Estimated by a model fitted to DFT

Formula, Symmetry, System, Method, Remark, Result
baddeleyite (ZrO2), -, nearest-neighbour configuration of an extra Be atom between lattice sites and the Mo_Zr substitutional defect, surrogate HSE06, -, binding energy of the pair in charge state +4 -0.53 eV
4H-SiC, P63mc, La_C-O_C pair, surrogate HSE06, shallow levels aren't counted, thermodynamic charge transition level (+2/+1) from the valence band 1.19 eV